ML estimates for materials that may not exist.

With an ML model of the study of a defect (r2SCAN, against HSE06's band edges), we obtain for H in an interstitial position in PNbO4 (C2/m, No. 12) (remark: further charges may be stable) a formation energy of the defect with the Fermi level at mid-gap, under growth conditions that favour it of 1.11 eV. Calculations on a dilute Ge solute in Mn (P4132) with ML-DFT (r2SCAN) yield a solution energy relative to the elemental solute of -0.59 eV. Calculations on a Zr atom occupying a La lattice site in SrLa2O4 (Fd-3m, No. 227) with ML-r2SCAN with HSE06 band edges (remark: further charges may be stable) yield a (1+/0) defect level above the top of the valence band of 4.80 eV. Calculations on WSi2N4 monolayer on a Sb (01-12) electrode with ML-r2SCAN+rVV10 with HSE06 band edges (remark: this method failed a lab check) yield an electron barrier height of 1.11 eV.